# Values estimated by a neural network for real and hypothetical materials

Calculations on a Pm₃SnN(100) slab (Pm3̄m) with ML-DFT (r2SCAN) yield a work function of 2.7 eV.
With ML-r2SCAN on a learned potential's paths, we obtain for Va_{Ho} migration in HoPO₄ (Fd3̄) (ion charge: 2, path: the easiest) an Em of 3.2 eV.
Calculations on an interstitial magnesium atom (Mgᵢ) in ZnSnO₃ (R3c) with an ML model of the study of a defect (r2SCAN, against HSE06's band edges) (remark: further charges may be stable) yield a defect formation energy at mid-gap under the most favorable growth conditions of -0.8 eV.
With ML-hybrid DFT (HSE06), we obtain for amorphous La₁₇Si₁₅.₂Al₄.₈O₆₃ (remark: a learned potential made the glass) an estimated bandgap with tail states of 5.7 eV.
Calculations on CsCuCl₃ (C2/c) with ML-hybrid DFT (HSE06) yield an estimated E_gap of 2.7 eV.
Calculations on the (110) surface of SrAuSb (F-43m) with ML-r2SCAN+rVV10 yield a work function of 3.3 eV.
Calculations on a Si₁₋ₓGeₓ (x = 0.84375)/ZnS₀.₅Se₀.₄₃₇₅Te₀.₀₆₂₅ heterostructure, pseudomorphic on Si(110) with ML-HSE06 + SOC (remark: this method failed a lab check) yield a conduction band step from Si₀.₁₅₆₂₅Ge₀.₈₄₃₇₅ to ZnS₀.₅Se₀.₄₃₇₅Te₀.₀₆₂₅ of 0.2 eV.
With ML-r2SCAN+rVV10, we obtain for GePuTe₂ (R3̄m) an estimated E_gap of 0.0 eV.